Rough figures, taken from calculations and perturbed at random.

According to approximate HSE06, the (0/2-) transition level above the valence band for the N_O–N_O pair in tetragonal HfSiO4 (I41/amd, no. 141) equals 3.8 eV.
In the approximate r2SCAN description of Mn substituting for Al or Ga at the Al0.25Ga0.75As/GaAs(001) interface (incorporated dose: 1.56x10^14 at/cm2), the energy difference ΔE (Ga site in the bulk-like region of Al0.25Ga0.75As minus main interfacial site) is 0.0 eV.
In the approximate HSE06 description of Cl on Te's site next to a vacancy of Te in zinc-blende CdTe (F-43m), the binding energy (energy cost of separating the pair) for Cl_Te[1+] + V_Te[2+] → (Cl_Te-V_Te)[3+] is -0.4 eV.
This section concerns As_Ge at the a-Ti0.50Ge0.50/Ge contact (plane 3, site 1, 4 Ge neighbours, sample 2), whose electron barrier height shift in approximate r2SCAN (Ansatz, on VASP's structure) is -0.56 eV.
For platinum hopping between interstitial positions in hexagonal La2O3 (q=+2), the upper-bound estimate of the three-dimensional migration energy barrier at the approximate r2SCAN level of theory is about 3.31 eV.
The approximate r2SCAN data give the (1-/2-) double acceptor level above the valence band for Ge on C's site next to Mg on C's site in C (Fd-3m) as 4.40 eV.
The approximate r2SCAN+rVV10 with HSE06 band edges conduction band offset (MgBr2 relative to MoS2) for MgBr2 on MoS2 is 2.20 eV.
